Properties predicted by machine learning for real and hypothetical materials (not calculations)

| Crystal | Symmetry | Theory | First (lowest) plasmon energy [eV] |
|---|---|---|---|
| VInGe2 | P4/nmm | ML-r2SCAN | 15.9 |
| BaBe12Zn | Fm-3c | ML-r2SCAN | 14.5 |
| Cu5ScP | P4/mmm | ML-r2SCAN | 15.0 |
| PtAu3Ga8 | Cc | ML-r2SCAN | 14.0 |
| HfRhPdNi | Pmmm | ML-r2SCAN | 11.2 |
| ZrTiIr | Imma | ML-r2SCAN | 14.0 |
| Th2Ru2In | P4/mbm | ML-r2SCAN | 13.4 |
| VCaAl | Cmmm | ML-r2SCAN | 12.9 |
| Ti4FC3 | P63/mmc | ML-r2SCAN | 12.0 |
| La4RhRuCu2 | R-3m | ML-r2SCAN | 11.0 |
| Sc2TaPd4Ag | P4/mmm | ML-r2SCAN | 10.8 |
| Mg2Ti3C2O3 | R-3m | ML-r2SCAN | 4.3 |
| Y6ScAg2 | Immm | ML-r2SCAN | 11.5 |
| Ti2MnGa | P-4m2 | ML-r2SCAN | 16.8 |
| Li27Sc12Zn9Cu8 | I-42m | ML-r2SCAN | 11.2 |
| Sc10Cu9Si3Ni8 | P4/mmm | ML-r2SCAN | 14.4 |
| MgCu4Zn | F-43m | ML-r2SCAN | 11.2 |
| Nd2NiPdGa2 | Ibam | ML-r2SCAN | 13.1 |
| Pd3Ag5 | R-3m | ML-r2SCAN | 13.3 |
| Th5GeSb2 | I4/mcm | ML-r2SCAN | 14.7 |
| TeFeAs2 | P4/nmm | ML-r2SCAN | 19.1 |
| Y5Rh4Ga | P4/mmm | ML-r2SCAN | 11.6 |
| InCu3Sb2Te3 | P21/m | ML-r2SCAN | 15.5 |
| Ca2MgZn4Co3 | P-4m2 | ML-r2SCAN | 12.3 |
| PrIrSn | P-62m | ML-r2SCAN | 14.6 |
| LaY3Rh8 | P3m1 | ML-r2SCAN | 10.0 |
| Mg3Sc3Te6Pt7 | P4/mmm | ML-r2SCAN | 15.7 |
| Ba3ZrTe3RhSe5 | Pmm2 | ML-r2SCAN | 13.9 |
| Sr2Th3Bi2B9 | F-43m | ML-r2SCAN | 15.0 |
| ScLa2Co3 | P4/mmm | ML-r2SCAN | 11.9 |
| SrFe2 | Fd-3m | ML-r2SCAN | 9.1 |
| CaLa4In3Ir5O7 | I-42m | ML-r2SCAN | 6.9 |